{"compound": "SrMnI4", "space_group": "C2/m, no. 12", "method": "ML-r²SCAN+U", "Js [T]": 0.005}